Estimated by a model fitted to DFT

film of Be(10-10) on Zr(10-11); ML-predicted r²SCAN+rVV10; interfacial work of separation 3.64 J m-2
film of SrGd2O4(001) on Ba2BiSbO6(11-20); ML-predicted r²SCAN+rVV10; interfacial work of separation 1.22 J m-2
film of tetragonal MoO2(001) on BaS3(001); ML-predicted r²SCAN+rVV10 (remark: this method failed a lab check: work of separation); interfacial work of separation 1.32 J m-2
R3m MoS2(0001) on 6H SiC(0001)A; ML-predicted r²SCAN+rVV10; interfacial work of separation 1.15 J m-2
film of ScGe(001) on Na(100); ML-predicted r²SCAN+rVV10; interfacial work of separation 0.85 J m-2
Fm-3m LaSb(100) on Fm-3m ScS(100); ML-predicted r²SCAN+rVV10; interfacial work of separation 0.67 J m-2
film of Y3Ge5(001) on Mo2N(100); ML-predicted r²SCAN+rVV10; interfacial work of separation 3.1 J m-2
film of Co2MnAl(111) on CdAs2(100); ML-predicted r²SCAN+rVV10 (remark: this method failed a lab check: work of separation); interfacial work of separation 2.48 J m-2
film of Y2C3(110) on AgLaOS(001); ML-predicted r²SCAN+rVV10 (remark: this method failed a lab check: work of separation); interfacial work of separation 2.32 J m-2